Estimated by a model fitted to DFT

Q: What does ML-r2SCAN+rVV10 give for the NiTe₂(0001)/ScVO₄(101) interface (remark: this method failed a lab check: work of separation)?
A: The work of separation is 0.42 J/m².